{"compound": "InTlLi₂Se₄", "space_group": "I4̄", "method": "ML-r2SCAN+rVV10", "electron eff. mass (ab plane) [m0]": 0.236}